Estimates, from a fitted model

Columns: ML-estimated thermal expansion coefficient α [10⁻⁶/K]; ML-estimated Debye temperature Θ_D [K]; ML-estimated total thermal conductivity [W/m·K]; ML-estimated enthalpy of formation [eV/atom]
Mn₃B is 11.8, 571, 10, -0.26
Al₂.₀₁SiO₄.₄₃F₁.₇₇H₀.₂₃ is 7.5, 830, 8, -3.5
SmEu₂Ag₂Sb₃ is 16.3, 196, 4.5, -0.9